ML-r2SCAN with HSE06 band edges predicts that the O(N) defect in orthorhombic VZn2N3 (No. 36) (remark: further charges may be stable) has a (+/0) level relative to the valence band maximum of 2.1 eV.
ML-DFT (r2SCAN) gives monoclinic Ga3Ba3Ge2SbO14(130) (No. 8) an E_vac − E_VBM of 5.6 eV.
ML-hybrid DFT (HSE06) gives monoclinic Y4La2Ca3Te12 (No. 10) an estimated Eg of 1.4 eV.
ML-DD-RSH-CAM gives the O(S) defect in orthorhombic HgCu2SiS4 (No. 31) (remark: further charges may be stable) a (0/-) level relative to the valence band maximum of 2.2 eV.
ML-DFT (r2SCAN) gives hexagonal AuAgCo2Lu2 (No. 189) a shear elastic modulus of 42 GPa.
ML-hybrid DFT (HSE06) gives tetragonal PbScRb (No. 129) an electronic dielectric constant of 10.
ML-DFT (PBEsol) predicts that orthorhombic AlErCaSi (No. 38) has a shear elastic modulus of 43 GPa.
ML-r2SCAN+rVV10 gives trigonal SiO2(01-11) deposited on hexagonal WC(10-11), lattice match 4 (remark: this method failed a lab check) a work of interfacial separation of 2.5 J m-2.
ML-DFT (r2SCAN) gives ScIn (P4/nmm) a bulk modulus K of 66 GPa.
ML-r2SCAN+rVV10 with HSE06 band edges gives F on Te's site in YRbTe2 (P-421m) (remark: further charges may be stable) a (0/-) level relative to the valence band maximum of 2.2 eV.
ML-r2SCAN with HSE06 band edges gives the V(B) defect in monoclinic strontium metaborate (SrB2O4) (No. 14) (remark: further charges may be stable) a (0/-) level relative to the valence band maximum of 2.0 eV.
ML-r2SCAN with HSE06's shift predicts that amorphous Ta80Zr20 oxide (remark: a learned potential made the glass; this method failed a lab check) has an estimated Tauc gap energy ET of 4.7 eV.
ML-DFT (r2SCAN) gives monoclinic Na2UO14Br4 (No. 14) an electronic part of the relative permittivity at the r²SCAN level of 2.9.
ML-r2SCAN+rVV10 predicts that rhombohedral ordered MgTe0.5Se0.5 (No. 160) has a direction-averaged phonon thermal conductivity of the isotopically pure crystal at 300 K from the Boltzmann transport equation with r2SCAN of 13 W/(m·K).
ML-DFT (r2SCAN) predicts that hexagonal Y2NaS3 (No. 194) has an enthalpy of formation of -2.1 eV/atom.
ML-r2SCAN+rVV10 with HSE06 band edges predicts that Br on S's site in GeS2 (P42/nmc) (remark: further charges may be stable) has a (+/0) level relative to the valence band maximum of 1.4 eV.
ML-DD-RSH-CAM gives the N(Te) defect in monoclinic AgCaSbTe3 (No. 11) (remark: further charges may be stable) a (0/-) level relative to the valence band maximum of 0.0 eV.
ML-DFT (r2SCAN) gives a VPd3/InGaP2(001) stack an interface energy per unit area of -0.1 J m-2.
ML-r2SCAN, from the Fermi surface gives orthorhombic Ru3Ni2Hf6Ca3 (No. 62) an average plasma frequency of 2.0 eV.
ML-r2SCAN+rVV10 with HSE06 band edges gives Cr on Ga's site in Ga4GeAs2Te (I-42m) (remark: further charges may be stable) a (0/-) level relative to the valence band maximum of 0.7 eV.
ML-hybrid DFT (HSE06) predicts that orthorhombic BeMg2TeSe2 (No. 36) has an electronic dielectric constant of 5.0.
ML-HSE06 + SOC gives the Al0.0625Ga0.9375As0.5625Sb0.4375/In0.375Al0.625As0.5625P0.4375 interface, coherently strained to (001)-oriented GaSb (remark: this method failed a lab check) a ΔEc (In0.375Al0.625As0.5625P0.4375 relative to Al0.0625Ga0.9375As0.5625Sb0.4375) of 0.4 eV.
ML-r2SCAN with hybrid band edges predicts that amorphous Zr0.7Nb0.3O2.15 on GaN (remark: a learned potential made the glass; this method failed a lab check) has a conduction band offset (Zr0.7Nb0.3O2.15 minus GaN) of 1.0 eV.
ML-DFT (r2SCAN) gives a dilute Ga solute in Ru (Fm-3m) a ΔH_sol (elemental solute reference) of -0.3 eV.